formula  space group  theory  remark  top optical phonon [cm⁻¹]
Sc2Ge2O5  R3m  ML-r²SCAN+rVV10  without LO-TO splitting  699
NaLaTi2O6  Pmn21  ML-r²SCANh  without LO-TO splitting  841
Mg3ZnAu4S6  I-42d  ML-HSEsol  without LO-TO splitting  403
Sr2Ca4Ga3Ag3F24  P-3m1  ML-r²SCAN  without LO-TO splitting  557
AgGaAlP5  P1  ML-r²SCAN+rVV10  without LO-TO splitting  479
Bi3In5O12  Ia-3d  ML-r²SCAN  without LO-TO splitting  652
Ba2SeSO8  Cm  ML-r²SCAN  without LO-TO splitting  1097
CsClO4·2H2O  P-1  ML-r²SCAN+rVV10  without LO-TO splitting  3691